Estimated by a model fitted to DFT

1. film of cubic Cu$_{3}$NbSe$_{4}$(110) on orthorhombic CdP$_{2}$(100): ML-predicted r²SCAN+rVV10 W$_{sep}$ 0.76 J/m^2
2. Cmcm FeAl6(001) on Pm-3n W(111): ML-predicted r²SCAN+rVV10 W$_{sep}$ 5.12 J/m^2
3. Fm-3m Tl2PtCl6(111) on Fm-3m BaTe(100): ML-predicted r²SCAN+rVV10 W$_{sep}$ 0.41 J/m^2
4. film of rhombohedral Sb(0001) on cubic TiC(100): ML-predicted r²SCAN+rVV10 W$_{sep}$ 0.7 J/m^2
5. film of tetragonal NbRu(110) on monoclinic TaSe$_{3}$(001): ML-predicted r²SCAN+rVV10 W$_{sep}$ 2.24 J/m^2
6. film of monoclinic CuAl(10$\bar{1}$) on tetragonal Pa(101): ML-predicted r²SCAN+rVV10 W$_{sep}$ 3.22 J/m^2
7. film of cubic ZrMo$_{2}$(110) on cubic SnTe(100): ML-predicted r²SCAN+rVV10 (remark: this method failed a lab check: work of separation) W$_{sep}$ 3.18 J/m^2
8. film of cubic CaO(100) on orthorhombic RuAl$_{2}$(111): ML-predicted r²SCAN+rVV10 W$_{sep}$ 1.28 J/m^2
9. film of hexagonal Ni$_{3}$N(0001) on cubic TbHg(111): ML-predicted r²SCAN+rVV10 W$_{sep}$ 3.59 J/m^2
10. film of cubic K(111) on cubic Au(111): ML-predicted r²SCAN+rVV10 W$_{sep}$ 1.35 J/m^2
11. film of cubic Cu$_{3}$Au(110) on tetragonal AgInS$_{2}$(101): ML-predicted r²SCAN+rVV10 (remark: this method failed a lab check: work of separation) W$_{sep}$ 1.55 J/m^2
12. film of cubic LuRh$_{2}$(111) on rhombohedral ZrCl$_{2}$(0001): ML-predicted r²SCAN+rVV10 (remark: this method failed a lab check: work of separation) W$_{sep}$ 0.61 J/m^2